formula  symmetry  case  theory  remark  result
La₃RhSe₂  I4/mmm  -  ML-r²SCAN+rVV10  -  modulus of elasticity in shear 30.7 GPa
La₃V₆Ge₅ (001) surface  P2/m  -  ML-DFT-r2SCAN  -  WF 2.51 eV
BaNiO₃  P6₃/mmc  Na incorporated on the Ba sublattice, under the most favorable growth conditions for the defect  ML-r²SCAN with HSE06 band edges  further charges may be stable  formation energy for E_F in the middle of the band gap 1.71 eV
Cr₂Ir₃N  P6₃/mmc  -  ML-DFT-r2SCAN  -  α_V/3 at 300 K 7.0 ×10⁻⁶ K⁻¹
CaCr₂CdPH₇  P6₃mc  -  ML-DFT-r2SCAN  -  ε_∞ 6.63
Ag₂CdAsS₄  Pna2₁  Si incorporated on the As sublattice  an ML model of the study of a defect (r²SCAN, against HSE06's band edges)  further charges may be stable  defect formation energy at mid-gap under the most favorable growth conditions 0.45 eV
CaAgSbO₃  P2₁/m  Ca-on-Sb antisite  ML-DD-RSH-CAM  further charges may be stable  transition level ε(0/-) measured from the VBM 1.15 eV
Sr3Tc on amorphous ZrO2  -  -  ML-DFT-r2SCAN  a learned potential made the glass  unrelaxed work of separation 3.02 J m-2
Sc₂GaCu₂BiSb₃  P3m1  -  ML-DFT-r2SCAN  -  formation enthalpy -0.47 eV per atom
Sn(100) on Sr-ended SrHfO3(010) (orthorhombic perovskite structure)  -  -  ML-r²SCAN+rVV10 with HSE06 band edges  -  n-type barrier height 2.17 eV
P6₃/mmc Zr₃Al₃C₅(0001) on a Fd-3m Si(111) substrate  -  -  ML-r²SCAN+rVV10 with HSE06 band edges  this method failed a lab check  n-type barrier height 0.57 eV
HfRu contact on Ge(001)  -  -  ML-r²SCAN with HSE06 band edges  this method failed a lab check  n-type barrier height 0.47 eV
Sn₅Co  Cmmm  -  ML-DFT-r2SCAN  -  modulus of elasticity in shear 22.0 GPa
interface between Zn₀.₉Ga₀.₁O₁.₀₅ and GaN  -  -  ML-r²SCAN with hybrid band edges  a learned potential made the glass; this method failed a lab check  conduction band offset (Zn₀.₉Ga₀.₁O₁.₀₅ minus GaN) -0.58 eV
SrLa2Ag3  P4/mmm  (102) surface  ML-DFT-r2SCAN  -  WF 2.79 eV
NaAlGe₂O₆  R3  -  ML-r²SCANh  -  static k value 9.2